Machine-learning estimates, not calculations

surrogate r²SCAN+rVV10 gives Pm-3m MgAg(100) on Fm-3m PbTe(100) (remark: this method failed a lab check: work of separation) a separation work of 1.01 J/m2.

surrogate r²SCAN+rVV10 gives Fm-3m Th(111) on P63/mmc CrSb(0001) a separation work of 2.46 J/m2.

surrogate r²SCAN+rVV10 gives an Ag2O3 (010) [Fdd2]/ZrO2 (100) [P4_2/nmc] junction a separation work of 2.35 J/m2.

surrogate r²SCAN+rVV10 gives Fd-3m HfW2(100) on Im-3m Ta(100) a separation work of 5.55 J/m2.

surrogate r²SCAN+rVV10 gives a Zr5Al3C (10-10) [P6_3/mcm]/Sr3Ti2O7 (001) [I4/mmm] junction (remark: this method failed a lab check: work of separation) a separation work of 1.34 J/m2.

surrogate r²SCAN+rVV10 gives I-42d CdGeAs2(101) on F-43m ZnTe(100) a separation work of 0.52 J/m2.

surrogate r²SCAN+rVV10 predicts that a ScB2 (10-11) [P6/mmm]/PmPo (100) [Fm-3m] junction has a separation work of 1.73 J/m2.

surrogate r²SCAN+rVV10 gives a PtTe (0001) [R-3m]/Pd (110) [Fm-3m] junction a separation work of 2.18 J/m2.